a-Ta–Sn–Se (52 at.% Ta, 4 at.% Sn and 44 at.% Se)
functional: ML-r²SCAN+rVV10
remark: a learned potential made the glass
elastic modulus (E): 76 GPa

amorphous yttrium tin oxide (Sn/(Y+Sn) = 0.05)
functional: ML-r²SCAN+rVV10
remark: a learned potential made the glass
elastic modulus (E): 113 GPa

a-SiBTaOx (Si:B:Ta = 59:22:19)
functional: ML-r²SCAN+rVV10
remark: a learned potential made the glass
elastic modulus (E): 56 GPa

a-Ti–Ge–As–Se (55 at.% Ti, 27 at.% Ge, 10 at.% As and 8 at.% Se)
functional: ML-r²SCAN+rVV10
remark: a learned potential made the glass
elastic modulus (E): 115 GPa

amorphous lanthanum titanium oxide (Ti/(La+Ti) = 0.15)
functional: ML-r²SCAN+rVV10
remark: a learned potential made the glass
elastic modulus (E): 82 GPa

amorphous Si62Al32B6 oxynitride with 52% N
functional: ML-r²SCAN+rVV10
remark: a learned potential made the glass
elastic modulus (E): 172 GPa

amorphous Ge47As18S21Se14
functional: ML-r²SCAN+rVV10
remark: a learned potential made the glass
elastic modulus (E): 40 GPa

amorphous C93Ta7 at 3.311 g/cm³
functional: ML-r²SCAN+rVV10
remark: a learned potential made the glass
elastic modulus (E): 688 GPa